Provenance: each value below was estimated by a machine-learned model emulating the named method, and none was calculated or measured. Some random noise has been added.

System: an interstitial Al atom at the interface that Ge(001) forms with PtGe2 (remark: an idealized interface); functional: ML-estimated r2SCAN; interface segregation energy (lowest-energy interface site minus semiconductor bulk site): about -3.46 eV.
Applied to an overlayer of Ag(111) on anti-rutile-type Ti2N(101) with 5.3 H atoms per square nanometre at the buried interface (remark: not checked against measurements), ML-estimated r2SCAN gives the relaxed film-substrate work of separation as 1.3 J/m2.
The interstitial detachment energy (cost of moving the added interstitial far from the cluster, all species neutral) obtained with ML-estimated HSE06 for the defect in Ge (Fd-3m) made by adding one vanadium atom in an interstitial position to a complex of one vacancy and three Te on adjoining lattice sites is about 1.7 eV.
Within ML-estimated HSE06, the pairwise binding energy for an extra Zr atom between lattice sites paired with one In atom in place of a host Ge atom at nearest-neighbour distance in SiGe (remark: all defects neutral) comes to about 1.9 eV.
Our ML-estimated r2SCAN estimate of the interface segregation energy (referenced to the dopant inside the semiconductor, negative if the best interface site attracts it) for Ni at an interstitial site at the CoSi2 (fluorite type)/Si(110) interface (remark: an idealized interface) is about -1.00 eV.
When the first-neighbour pair formed by an extra Pt atom on the monolayer and W substituting for Mo in monolayer MoSe2 is treated with ML-estimated HSE06, the defect binding energy (pair and separate parts all uncharged, positive means bound) is about 1.21 eV.
Evaluating the dopant segregation energy (best interface site relative to the semiconductor interior, negative if the interface is preferred) for the HfN/Ge(110) interface with the Al-on-Ge substitution (remark: an idealized interface) with ML-estimated r2SCAN gives about 0.4 eV.
In the case of one Cl atom in an interstitial position as a nearest neighbour of an interstitial Co atom in zinc-blende GaSb, the neutral-pair binding energy from ML-estimated HSE06 is 0.4 eV.
Note on a single Cl interstitial in the interfacial region of NbO (relaxed from COD 1010410)/Si(111) (remark: an idealized interface): dopant segregation energy (positive if the dopant prefers the semiconductor interior to every interface site) with ML-estimated r2SCAN is -3.8 eV.
We report the ML-estimated r2SCAN interface segregation energy for one vanadium atom in an interstitial position at the buried interface of Zr2Si (relaxed from COD 2310931)-covered SiGe(110) (remark: an idealized interface) as -2.1 eV.
For a single Br atom replacing As and Cl on the As sublattice in adjacent positions in the zinc-blende BAs lattice, the binding energy (drop in energy from two distant neutral defects to one neutral pair) at the ML-estimated HSE06 level of theory is 0.68 eV.
For Si with one S atom in an interstitial position sitting right next to F at an interstitial site, we find the ML-estimated HSE06 binding energy (drop in energy from two distant neutral defects to one neutral pair) to be 1.27 eV.
When substitutional In on the Si site at an interface site in the Cd (hcp)/SiGe(110) stack (remark: an idealized interface) is treated with ML-estimated r2SCAN, the segregation energy (final minus initial energy as the dopant leaves the semiconductor interior for the best interface site) is -1.3 eV.
Q: What is the ML-estimated r2SCAN interfacial segregation energy (energy at the preferred interface site, taking the semiconductor interior as zero) for one Pt atom in an interstitial position at the Ge(110) face beneath a layer of TaSi2 (remark: an idealized interface)? A: -2.75 eV.
Density functional theory with ML-estimated r2SCAN+rVV10 puts the relaxed separation energy per unit area for Pd(111) on anti-CdI2-type Ta2C(01-12) with N at a dose of 8.8e14 cm^-2 trapped beneath the film (remark: this method has passed no lab check, and failed one on pairs that react) at 1.5 J/m2.
In this work, the segregation energy (minimum dopant energy over interface sites minus its energy within the semiconductor) for an interface between Cr3Ge and Ge(111) containing a single H interstitial (remark: an idealized interface) at the ML-estimated r2SCAN level is about -1.9 eV.
